Estimated by a model fitted to DFT

{"compound": "GaN", "space_group": "P63mc", "system": "interstitial Fe diffusion, wurtzite, charge 0", "method": "surrogate r2SCAN", "diffusion barrier [eV]": 0.96}
{"compound": "fluorite CaF2", "system": "Cu_i, q = 0", "method": "surrogate r2SCAN", "long-range migration barrier [eV]": 0.81}
{"compound": "HfSiO4", "space_group": "I41/amd", "system": "oxygen replacing a silicon atom paired with an extra, interstitial chlorine atom", "method": "ML-predicted HSE06", "complex binding energy, O_Si(-1) + Cl_i(-1) → O_Si–Cl_i(-2) [eV]": 2.41}
{"compound": "β-Si3N4", "system": "vacant silicon site beside a Sn_Si substitution", "method": "ML-predicted HSE06", "remark": "shallow levels aren't counted", "-1/-2 level, VBM-referenced [eV]": 1.76}
{"compound": "4H-SiC", "system": "lutetium atom occupying a silicon site paired with substitutional tellurium on the carbon sublattice", "method": "ML-estimated HSE06", "reaction energy gain for Lu_Si(-1) + Te_C(0) → Lu_Si–Te_C(-1) [eV]": 0.56}
{"compound": "polar orthorhombic HfO2", "system": "La at a site normally held by Hf in the first coordination shell of In substituting for Hf", "method": "surrogate HSE06", "remark": "shallow levels aren't counted", "E_C − ε(+2/+1) [eV]": 5.72}
{"compound": "ZnO", "system": "Mn in interstitial configuration carrying total charge +3, wurtzite", "method": "ML-estimated HSE06", "migration barrier [eV]": 0.88}
{"compound": "tungstenite (WS2)", "space_group": "P63/mmc", "system": "F-on-S substitution adjacent to Na substituting for W", "method": "ML-estimated HSE06", "remark": "shallow levels aren't counted", "CBM-referenced depth of ε(0/-1) [eV]": 1.21}